Crystal & Space group & Method & Remark & E$_{g}$ (r2SCAN, no SOC) [eV] \\
\hline
(NH4)3CsSn4Cl12 & P1 & ML-r²SCAN & - & 2.81 \\
Br$_{4}$Fr$_{2}$I$_{2}$Sn & I4/mmm & ML-r²SCAN & - & 1.04 \\
AuRbSe$_{3}$Si & C2/m & ML-r²SCAN & - & 1.64 \\
GeS$_{2}$Sr & Pm & ML-r²SCAN & - & 0.98 \\
CdCr$_{8}$O$_{32}$Zn$_{7}$ & P321 & ML-r²SCAN & - & 2.38 \\
Bi$_{2}$O$_{6}$PtRa & R3 & ML-r²SCAN & - & 1.49 \\
C$_{6}$H$_{8}$Cl$_{2}$N$_{4}$O$_{8}$ & P2$_{1}$/c & ML-r²SCAN & - & 4.08 \\
Pd$_{2}$S$_{15}$Sn$_{2}$ & P6$_{3}$/mcm & ML-r²SCAN & - & 0.91 \\
Ba2Ac2BiSbO12 & I4mm & ML-r²SCAN & - & 1.38 \\
Al$_{4}$B$_{3}$HoO$_{12}$ & R32 & ML-r²SCAN & 4f levels left out & 6.37 \\
Be$_{3}$Lu$_{4}$O$_{9}$ & P2$_{1}$ & ML-r²SCAN & - & 4.78 \\
BiKO$_{3}$Pb & C2/m & ML-r²SCAN & - & 2.15 \\
C$_{3}$H$_{9}$NOSi & P2$_{1}$/c & ML-r²SCAN & - & 5.07 \\
O₇SbSm₃ & Cmcm & ML-r²SCAN & 4f levels left out & 3.68 \\
SSe$_{2}$Sr$_{3}$ & P$\bar{3}$m1 & ML-r²SCAN & - & 2.65 \\
Br₄NaSc & C2/m & ML-r²SCAN & - & 2.81 \\
AlBiC$_{2}$O$_{6}$ & R$\bar{3}$ & ML-r²SCAN & - & 3.85 \\
Cu$_{4}$F$_{16}$Gd$_{2}$KNa & P$\bar{1}$ & ML-r²SCAN & - & 1.94 \\
FLuO$_{3}$Pt & I23 & ML-r²SCAN & - & 2.00 \\
BiK$_{3}$Sc$_{2}$Te$_{6}$ & C2/m & ML-r²SCAN & - & 1.88 \\
TlAl(CO3)2 & R-3 & ML-r²SCAN & - & 4.54 \\
Cl$_{6}$KMgY & P312 & ML-r²SCAN & - & 5.80 \\
Cs$_{7}$F$_{24}$MgRbZn$_{7}$ & P$\bar{1}$ & ML-r²SCAN & - & 5.38 \\
C$_{20}$H$_{20}$Se$_{4}$Sr & I$\bar{4}$ & ML-r²SCAN & - & 2.77 \\